Learned estimates of DFT results for real and hypothetical materials (not simulated directly):

We ran ML-r²SCAN+rVV10 on tetragonal CuAlSe2 (101) on a cubic BaSe (100) substrate and found that its potential step due to the interface dipole is 1.4 eV.

When orthorhombic SrSnO3 (001) on a cubic CeO2 (110) substrate, fit 2 is calculated with ML-r²SCAN+rVV10, the potential step due to the interface dipole is 1.3 eV.

When orthorhombic RuAs2 (010) on a tetragonal ScPO4 (110) substrate is calculated with ML-r²SCAN+rVV10, the potential step due to the interface dipole is -0.1 eV.

We ran ML-r²SCAN+rVV10 on orthorhombic CaSnO3 (100) on a SiC (110) [F-43m] substrate and found that its potential step due to the interface dipole is -1.2 eV.

When I4/mmm Sr4As2O(001) on P-6m2 GaSe(0001) is calculated with ML-r²SCAN+rVV10, the potential step due to the interface dipole is -0.4 eV.

We ran ML-r²SCAN+rVV10 on face-centered cubic Pt (100) on a cubic BaS (100) substrate and found that its potential step due to the interface dipole is 3.1 eV.

When Pnma Ir2Si(100) on R-3c Al2O3(0001) is calculated with ML-r²SCAN+rVV10, the potential step due to the interface dipole is 0.9 eV.

When Fddd Sc2Se3(001) on Fm-3m HfO2(110), fit 3 is calculated with ML-r²SCAN+rVV10, the potential step due to the interface dipole is 1.3 eV.

We ran ML-r²SCAN+rVV10 on Pnma YScO3(100) on Pm-3m TlCl(110) and found that its potential step due to the interface dipole is 0.2 eV.

When trigonal Hf2N2S (0001) on a tetragonal Ba4As2O (001) substrate is calculated with ML-r²SCAN+rVV10, the potential step due to the interface dipole is 1.5 eV.

We ran ML-r²SCAN+rVV10 on monoclinic MgWO4 (110) on a tetragonal CdZnTe2 (100) [zincblende (110)] substrate and found that its potential step due to the interface dipole is 0.1 eV.

When F-43m CdS(110) on R-3c ZnCO3(10-14) is calculated with ML-r²SCAN+rVV10, the potential step due to the interface dipole is -0.1 eV.

When P-3m1 MgCl2(0001) on Ia-3 In2O3(110) is calculated with ML-r²SCAN+rVV10, the potential step due to the interface dipole is -0.4 eV.

We ran ML-r²SCAN+rVV10 on cubic ThO2 (111) on an orthorhombic ThS2 (001) substrate and found that its potential step due to the interface dipole is -0.7 eV.

We ran ML-r²SCAN+rVV10 on tetragonal FePt (001) on an orthorhombic perovskite BaTiO3 (010) substrate, fit 2 and found that its potential step due to the interface dipole is 0.8 eV.

When cubic CaTe (100) on a rhombohedral Al2O3 (01-12) substrate is calculated with ML-r²SCAN+rVV10, the potential step due to the interface dipole is 0.2 eV.